Estimates, from a fitted model

# ML-estimated band gap [electron volts]
NbAg3Te2S2 is 1.71
CuKOSe [P4/nmm] is 1.52
Ni3Ag2P3NaO12 is 3.85
Ni0.5Pd0.5O [P42/mmc] is 1.31
Nd0.2Ce0.8O1.875 is 3.18
LuH2BrO2 is 5.48
Ru0.4Ti0.6O2 is 0.91
P2S0.3Se2.7 is 2.35
Mg3(AsS4)2 is 2.51
In0.7Al0.3Ag1.75Sb5.75Se11 is 1.00
GdScSe0.4S2.6 is 1.95
Al0.1Ga1.9SrTe4 [I4/mcm] is 1.06
Tl2ZnSe2O6 [R-3m] is 3.96
Ca2P3Cl [C2/c] is 1.66
Ga2In2AlP5 is 2.24
AlZn2RbI2O3 is 5.18